# Learned estimates of DFT results

Calculations on a (1 1 2)-oriented surface of Ir6Au5 (C2/c) with ML-RPBE yield a H adsorption energy (RPBE) of -0.33 eV.

Calculations on Ac2Ge3I9Cl3 (Cm) with ML-r2SCAN+rVV10 yield an estimated band-gap energy of 1.84 eV.

With ML-r2SCAN+rVV10 with HSE06 band edges, we obtain for the LiBr(100)/cubic HfO2(111) heterojunction a barrier height for holes going from LiBr to HfO2 of 0.88 eV.

With ML-DFT-r2SCAN, we obtain for a (10-12)-oriented surface of Ba4Re6O19 (P-3m1) a specific surface energy of 0.89 J m-2.

With ML-DFT-r2SCAN, we obtain for a-Bi2O3-Al2O3-ZrO2 (24.6 mol% ZrO2 and 21.1 mol% Al2O3, balance Bi2O3) (remark: a learned potential made the glass) a static dielectric constant of 21.8.

Calculations on In2TeSe (P-6m2) with ML-r2SCAN and r2SCAN+rVV10 yield an optical permittivity ε_opt of 8.5.

Calculations on O_i migration in Sr2Fe3O5 (Cmmm) (ion charge: -2, path: the easiest) with ML-r2SCAN on a learned potential's paths yield a migration barrier of 0.89 eV.

Calculations on a dilute Ca solute in Pd (I41/amd) with ML-DFT-r2SCAN yield a solution enthalpy referenced to the pure solute element of -1.99 eV.

With ML-DFT-r2SCAN, we obtain for a-SiO2/(V,Be)O_x/a-HfO2 (V:Be = 75:25 in the interlayer) (remark: a learned potential made the glass; this method failed a lab check; the HfO2 is largely crystalline) a Vth change of -0.088 V.

With ML-DFT-r2SCAN, we obtain for ScAu4ZnAl2 (R-3m) a Drude plasma frequency of 6.06 eV.

Calculations on Zr5Si3 on CdS(000-1) with ML-DFT-r2SCAN yield an interfacial energy γ of -0.82 J m-2.

With ML-r2SCAN+rVV10, we obtain for the (10-10) surface of La3AuGeS7 (P63) a specific surface energy of 0.81 J m-2.

Calculations on a-Ge44S26Si14Te16 with ML-r2SCAN+D3 (remark: a learned potential made the glass) yield an estimated bandgap energy with band tails omitted of 1.31 eV.

Calculations on TlGaSe2 (thallium gallium diselenide) (I4/mcm) with ML-DFT-HSE06 yield an estimated band-gap energy of 1.04 eV.

Calculations on a (0 0 1)-oriented surface of Ba4Ru3In (P4/mmm) with ML-DFT-r2SCAN yield a specific surface energy of 0.31 J m-2.

Calculations on amorphous Si39Sb30Se31 with ML-r2SCAN+D3 (remark: a learned potential made the glass) yield an energy of formation (E_form) of -0.08 eV/atom.

Calculations on a-Nb2O5-TeO2-TiO2 (28.2 mol% Nb2O5 and 25.6 mol% TiO2, balance TeO2) with ML-r2SCAN+rVV10 (remark: a learned potential made the glass) yield a mass density of 4.74 g/cm^3.

Calculations on amorphous Ta50Hf40Si10 oxide with ML-r2SCAN+rVV10 (remark: a learned potential made the glass) yield a formation energy relative to the pure elements of -3.27 eV/atom.

Calculations on Ni(111) deposited on TiSi(110) with ML-r2SCAN+rVV10 (remark: this method failed a lab check) yield a work of separation W_sep of 3.84 J m-2.

Calculations on Rb8Hg2Al5VTe16 (P-42m) with ML-DFT-HSE06 yield an estimated band-gap energy of 1.16 eV.

With ML-r2SCAN+rVV10, we obtain for a-SrO-SiO2-La2O3 (25.4 mol% SiO2 and 10.5 mol% La2O3, balance SrO) (remark: a learned potential made the glass) a Young's modulus (Y) of 62 GPa.

Calculations on Be5Te4Se (R3m) with ML-r2SCAN+rVV10 (remark: without LO-TO splitting) yield a top zone-centre optical mode of 571 1/cm.

With ML-r2SCAN with HSE06 band edges, we obtain for H on S's site in Ba2CrNbS6 (C2/m) (in the growth that favours it most) (remark: further charges may be stable) a formation energy ΔE_f with the Fermi level at the center of the bandgap of 0.64 eV.

With ML-r2SCAN+rVV10, we obtain for a (01-12)-oriented surface of UO (uranium monoxide) (R-3m) a specific surface energy of 1.45 J m-2.

With ML-DFT-r2SCAN, we obtain for amorphous Fe29Hf26Ni17Ta28 alloy (remark: a learned potential made the glass) a formation energy relative to the pure elements of 0.00 eV/atom.

With ML-DD-RSH-CAM, we obtain for the S vacancy in La3Al5S12 (Ia-3d) (remark: further charges may be stable) an E(-/0) - E_VBM of 3.42 eV.

With ML-DFT-r2SCAN, we obtain for Rb3Cu2TcO6 (C2/m) an electron effective mass of 3.2 m₀.

Calculations on a-WO3-HfO2-In2O3-ZnO (21.5 mol% HfO2, 11.8 mol% ZnO and 7.5 mol% In2O3, balance WO3) with ML-r2SCAN+rVV10 (remark: a learned potential made the glass) yield a mass density of 6.38 g/cm^3.

With ML-DFT-r2SCAN, we obtain for VCr2Si6 (C222) (remark: without LO-TO splitting) a top zone-centre optical mode of 488 1/cm.

With ML-r2SCAN+rVV10 with HSE06 band edges, we obtain for Pd(100) on a Ga2Se3(010) substrate (remark: this method failed a lab check) an n-SBH of 1.05 eV.

Calculations on the InGaAs (In content 50%)/In0.0625Al0.9375As0.5625Sb0.4375 heterojunction, strained to InP (001) with ML-HSE06+SOC (remark: this method failed a lab check) yield a barrier height for holes going from In0.5Ga0.5As to In0.0625Al0.9375As0.5625Sb0.4375 of 0.04 eV.

With ML-DFT-PBEsol, we obtain for Pd3Ni4Si2 (P-3m1) a room-temperature resistivity of 12.1 micro-ohm cm.